crystal	space group	functional	remark	result
(10-10) ordered Hf0.75Zr0.25GeO4 surface	P63mc	ML-DFT (r2SCAN)	-	ionization potential (IP) 7.4 eV
Sr2Zn	Cmcm	ML-DFT (r2SCAN)	-	shear modulus 11 GPa
amorphous As47Si7Se22S24	-	ML-r²SCAN+D3	a learned potential made the glass	formation energy -0.1 eV/atom
(111) MgNb2CoNi8 surface	F-43m	ML-DFT (r2SCAN)	-	surface energy per unit area 2.3 J/m2